# Predictions of a model fitted to DFT for real and hypothetical materials

We ran ML-r2SCAN+rVV10 with HSE06 band edges on single-layer bismuth telluride on a zirconium ditelluride electrode (remark: this method failed a lab check) and found that its φ$_{Bn}$ is -0.07 eV. When amorphous Lu0.8Hf0.2O1.6 on GaAs is calculated with ML-r2SCAN with hybrid band edges (remark: a learned potential made the glass; this method failed a lab check), the conduction band offset (CBO, Lu$_{0.8}$Hf$_{0.2}$O$_{1.6}$ minus GaAs) is 1.96 eV.